Estimates for ideal, clean interfaces

* FeAl3Si2 (100) with a Mo3B2 (100) overlayer: ML-r2SCAN+rVV10 work of separation 4.06 J/m²
* PdHg (110) with a Sr2Ru3O10 (100) overlayer: ML-r2SCAN+rVV10 work of separation 0.73 J/m²
* iron diselenide (101) with a magnesium germanium phosphide (001) overlayer: ML-r2SCAN+rVV10 work of separation 1.28 J/m²
* Zr2Se (100) with a chromium dioxide (100) overlayer: ML-r2SCAN+rVV10 work of separation 2.51 J/m²
* rhodium (111) with a VNi3 (001) overlayer: ML-r2SCAN+rVV10 work of separation 5.75 J/m²
* dirhodium phosphide (110) with a Pt5Se4 (001) overlayer: ML-r2SCAN+rVV10 work of separation 1.8 J/m²
* P-62m Pd2Ge(11-21) on Pm-3m ScPt3(111): ML-r2SCAN+rVV10 work of separation 3.26 J/m²
* Ta4AlC3 (0001) with a titanium monosilicide (001) overlayer: ML-r2SCAN+rVV10 work of separation 3.91 J/m²
* P-3m1 Sc2C(01-11) on F-43m CdSe(110): ML-r2SCAN+rVV10 (remark: this method failed a lab check: work of separation) work of separation 1.76 J/m²
* Pd2Ge (11-21) with a Gd2BiO2 (101) overlayer: ML-r2SCAN+rVV10 work of separation 1.35 J/m²
* lanthanum oxytelluride (102) with a TbZn (100) overlayer: ML-r2SCAN+rVV10 (remark: this method failed a lab check: work of separation) work of separation 1.31 J/m²
* C2/m CuAl(001) on P63/mmc BN(0001): ML-r2SCAN+rVV10 (remark: this method failed a lab check: work of separation) work of separation 0.49 J/m²
* Fm-3m Ni(100) on Pnma Li3PO4(110): ML-r2SCAN+rVV10 (remark: this method failed a lab check: work of separation) work of separation 0.79 J/m²
* platinum (110) with a dimolybdenum nitride (100) overlayer: ML-r2SCAN+rVV10 work of separation 4.05 J/m²
* vanadium (100) with a VRh3 (100) overlayer: ML-r2SCAN+rVV10 work of separation 5.01 J/m²
* scandium phosphate (110) with an AgScO2 (0001) overlayer: ML-r2SCAN+rVV10 work of separation 0.57 J/m²
* I4/mcm Ta2Si(112) on P-3m1 BaMg2As2(0001): ML-r2SCAN+rVV10 (remark: this method failed a lab check: work of separation) work of separation 1.76 J/m²
* gold(I) iodide (001) with a NdCd (100) overlayer: ML-r2SCAN+rVV10 (remark: this method failed a lab check: work of separation) work of separation 1.48 J/m²
* MgCu2 (110) with a calcium (110) overlayer: ML-r2SCAN+rVV10 work of separation 1.99 J/m²
* I41/amd Sn(100) on Cmcm InVO4(011): ML-r2SCAN+rVV10 (remark: this method failed a lab check: work of separation) work of separation 0.77 J/m²
* Cmcm NiB(111) on P-6m2 InSe(0001): ML-r2SCAN+rVV10 (remark: this method failed a lab check: work of separation) work of separation 0.34 J/m²
* Pt2Si3 (0001) with a niobium diboride (0001) overlayer: ML-r2SCAN+rVV10 work of separation 4.39 J/m²
* Cmcm Zr3AlN(001) on R-3m Al4C3(0001): ML-r2SCAN+rVV10 (remark: this method failed a lab check: work of separation) work of separation 2.12 J/m²
* Pm-3n Nb3Ge(111) on Fm-3m Rb2SnCl6(111): ML-r2SCAN+rVV10 (remark: this method failed a lab check: work of separation) work of separation 1.71 J/m²
* BaMoO3 (100) with a NbIr (101) overlayer: ML-r2SCAN+rVV10 work of separation 3.22 J/m²
* silver thioarsenite (11-20) with a scandium monogermanide (010) overlayer: ML-r2SCAN+rVV10 (remark: this method failed a lab check: work of separation) work of separation 1.32 J/m²
* pentavanadium trisilicide (101) with an iridium oxide (101) overlayer: ML-r2SCAN+rVV10 work of separation 5.05 J/m²
* potassium peroxide (111) with a Nb4AlC3 (0001) overlayer: ML-r2SCAN+rVV10 (remark: this method failed a lab check: work of separation) work of separation 0.38 J/m²
* cobalt(II) oxide (100) with a titanium digermanide (111) overlayer: ML-r2SCAN+rVV10 (remark: this method failed a lab check: work of separation) work of separation 1.06 J/m²
* C2/m TaAs2(10-1) on P63/mmc Zr2InN(0001): ML-r2SCAN+rVV10 work of separation 3.24 J/m²
* zinc selenide (100) with a Ni3Sn4 (001) overlayer: ML-r2SCAN+rVV10 (remark: this method failed a lab check: work of separation) work of separation 0.83 J/m²
* tungsten disulfide (0001) with a trititanium aluminide (0001) overlayer: ML-r2SCAN+rVV10 (remark: this method failed a lab check: work of separation) work of separation 1.37 J/m²